Calculated results with some random noise added

approximate HSE06 gives a complex of the Ti_Hf substitutional defect and one Sr atom in place of a host Hf atom at nearest-neighbour separation in m-HfO2 a pair binding energy (Sr_Hf(-2) + Ti_Hf(-1) → Sr_Hf–Ti_Hf(-3)) of -0.55 eV.